Machine-learning estimates, not calculations

{"formula": "monoclinic HfO2", "sg": "P21/c, No. 14", "case": "nearest-neighbor Cr(i)–Ca(Hf) pair", "xc": "estimated HSE", "complex binding energy (energy released on pairing) for (Ca(Hf)-Cr(i)) (q = +2) from Ca(Hf) (q = -2) + Cr(i) (q = +4) [eV]": 2.61}
{"formula": "GaN", "case": "nearest-neighbor Na(Ga)–Fe(Ga) pair", "xc": "ML-predicted HSE", "complex binding energy (energy released on pairing) for (Fe(Ga)-Na(Ga)) (q = +1) from Fe(Ga) (q = 0) + Na(Ga) (q = +1) [eV]": 0.46}
{"formula": "3C-CSi", "sg": "F-43m, No. 216", "case": "nearest-neighbor Vac(Si)–Zn(Si) pair", "xc": "ML-predicted HSE", "complex binding energy (energy released on pairing) for n-type limit, E_F = E_c [eV]": -0.69}